Approximate values from a learned model for possibly hypothetical materials:

monoclinic Tl3InGa2N6 [Pm, no. 6]
functional: ML-r²SCAN
electron Fröhlich parameter αe: 0.21

orthorhombic CaTm2O4 [Cmcm, no. 63]
functional: ML-r²SCAN
electron Fröhlich parameter αe: 2.7

TlCd8In7Ag8S24 [Cm]
functional: ML-r2SCAN+rVV10 and r2SCAN
electron Fröhlich parameter αe: 0.4

Zn2Ta2O7 [Cmc21]
functional: ML-r²SCAN
electron Fröhlich parameter αe: 2.9

monoclinic Sr4V2Bi2As2O19 [C2/m, no. 12]
functional: ML-r²SCAN
electron Fröhlich parameter αe: 5

tetragonal Rb2ZnF4 [I4/mmm, no. 139]
functional: ML-r²SCAN
electron Fröhlich parameter αe: 4

orthorhombic SrAl2Se2S2 [Cccm, no. 66]
functional: ML-r²SCAN
electron Fröhlich parameter αe: 1.9

trigonal Zn3Hf2TiO9 [P-3m1, no. 164]
functional: ML-r²SCAN
electron Fröhlich parameter αe: 3.4

monoclinic K2PbO2 [C2/c, no. 15]
functional: ML-r²SCAN
electron Fröhlich parameter αe: 2.5

monoclinic SrGe4O9 [C2, no. 5]
functional: ML-r²SCAN
electron Fröhlich parameter αe: 2.3

orthorhombic BaLa2O4 [Pnma, no. 62]
functional: ML-r²SCAN
electron Fröhlich parameter αe: 3.1

Ra5V3O12Cl [P63/m]
functional: ML-r²SCAN
electron Fröhlich parameter αe: 12

rhombohedral MgTm2S4 [R-3m, no. 166]
functional: ML-r²SCAN
electron Fröhlich parameter αe: 1.8

triclinic NiSi3P2 [P1, no. 1]
functional: ML-r²SCAN
electron Fröhlich parameter αe: 0.06

monoclinic Sr2NbO(PO4)2F [P21, no. 4]
functional: ML-r²SCAN
electron Fröhlich parameter αe: 8

monoclinic PtP2S6 [C2, no. 5]
functional: ML-r2SCAN+rVV10 and r2SCAN
electron Fröhlich parameter αe: 0.22

CaGa2Se2S2 [Cccm]
functional: ML-r²SCAN
electron Fröhlich parameter αe: 1.4

ErLa2O4I [P4/mmm]
functional: ML-r²SCAN
electron Fröhlich parameter αe: 3.3

tetragonal HfZr2SiO8 [I-42m, no. 121]
functional: ML-r²SCAN
electron Fröhlich parameter αe: 4

Li2MoO4 [Fddd]
functional: ML-r²SCAN
electron Fröhlich parameter αe: 6

monoclinic YSnF7 [P21, no. 4]
functional: ML-r²SCAN
electron Fröhlich parameter αe: 5

monoclinic Re3MoSe2S6 [Cm, no. 8]
functional: ML-r2SCAN+rVV10 and r2SCAN
electron Fröhlich parameter αe: 0.028

orthorhombic LiAlMo2N4 [Pnnm, no. 58]
functional: ML-r²SCAN
electron Fröhlich parameter αe: 0.6

orthorhombic Rb2MoF8 [Pnma, no. 62]
functional: ML-r2SCAN+rVV10 and r2SCAN
electron Fröhlich parameter αe: 21